Estimated by a model fitted to DFT

ML-r2SCAN predicts that interstitial P atoms, q = +3 in HfO2 [P21/c] (monoclinic) has a long-range migration barrier of 2.63 eV.